Rough figures, taken from calculations and perturbed at random

At the approximate HSE06 level, the 1NN complex of one Sr atom in place of a host Hf atom with a single F interstitial in monoclinic HfO2 (P21/c) (remark: Sr_Hf–F_i(0) can rearrange into a lower defect; the host may rearrange around Sr_Hf–F_i(0); Sr_Hf–F_i can rearrange into a lower defect; the host may rearrange around Sr_Hf(0); the host may rearrange around F_i(0); F_i can rearrange into a lower defect) shows a binding energy in the neutral charge state of 2.23 eV.